{"formula": "YFe10Tc2Ge2Rh", "sg": "P3m1", "xc": "ML-r2SCAN", "reflectivity (650 nm) [%]": 58.6}
{"formula": "HfZrGe2", "sg": "R-3m", "xc": "ML-r2SCAN", "reflectivity (650 nm) [%]": 49.9}
{"formula": "SrLa2", "sg": "P4/nmm", "xc": "ML-r2SCAN", "reflectivity (650 nm) [%]": 65.8}
{"formula": "CaNb2Ga2Pt6Pb6", "sg": "Cm", "xc": "ML-r2SCAN", "reflectivity (650 nm) [%]": 54.7}
{"formula": "K3Sr(BO3)2", "sg": "P-3m1", "xc": "ML-r2SCAN", "reflectivity (650 nm) [%]": 5.0}
{"formula": "Ca2RhAl", "sg": "R3m", "xc": "ML-r2SCAN+rVV10", "reflectivity (650 nm) [%]": 52.6}
{"formula": "SrPd3Ag9", "sg": "C2/m", "xc": "ML-r2SCAN", "reflectivity (650 nm) [%]": 65.7}
{"formula": "Y8P3NS4", "sg": "R3m", "xc": "ML-r2SCAN", "reflectivity (650 nm) [%]": 23.6}
{"formula": "Ca2Pt4GaGe3", "sg": "P-4m2", "xc": "ML-r2SCAN", "reflectivity (650 nm) [%]": 65.4}
{"formula": "GdCoSb2", "sg": "C2/c", "xc": "ML-r2SCAN", "reflectivity (650 nm) [%]": 50.2}
{"formula": "HfCrIr2", "sg": "P4/mmm", "xc": "ML-r2SCAN", "reflectivity (650 nm) [%]": 53.5}
{"formula": "Co2TaSi", "sg": "Fm-3m", "xc": "ML-r2SCAN", "reflectivity (650 nm) [%]": 40.8}
{"formula": "Y6SbC2Se3", "sg": "C2/m", "xc": "ML-r2SCAN", "reflectivity (650 nm) [%]": 29.2}
{"formula": "Zr6Ni5Rh", "sg": "P2/m", "xc": "ML-r2SCAN", "reflectivity (650 nm) [%]": 51.6}
{"formula": "Ca3PtGe3", "sg": "C2/m", "xc": "ML-r2SCAN", "reflectivity (650 nm) [%]": 38.4}
{"formula": "Sr2Zn2Ga3", "sg": "C2/m", "xc": "ML-r2SCAN", "reflectivity (650 nm) [%]": 56.0}
{"formula": "Y3Pd2Zn3", "sg": "Cmcm", "xc": "ML-r2SCAN", "reflectivity (650 nm) [%]": 67.4}
{"formula": "LiNi2Ir", "sg": "Imm2", "xc": "ML-r2SCAN", "reflectivity (650 nm) [%]": 65.6}
{"formula": "La5Ru3Ga2", "sg": "I213", "xc": "ML-r2SCAN", "reflectivity (650 nm) [%]": 55.5}
{"formula": "Mg3Nb4Al9Ag", "sg": "P-4m2", "xc": "ML-r2SCAN", "reflectivity (650 nm) [%]": 52.3}
{"formula": "Sc4CuGa3", "sg": "P4/mmm", "xc": "ML-r2SCAN", "reflectivity (650 nm) [%]": 55.9}
{"formula": "BaMn4In12P15N3", "sg": "P3m1", "xc": "ML-r2SCAN", "reflectivity (650 nm) [%]": 34.7}
{"formula": "La4AsSeS2", "sg": "P2/m", "xc": "ML-r2SCAN+rVV10", "reflectivity (650 nm) [%]": 13.7}
{"formula": "Ca2GaTiO6", "sg": "Fm-3m", "xc": "ML-r2SCAN", "reflectivity (650 nm) [%]": 5.0}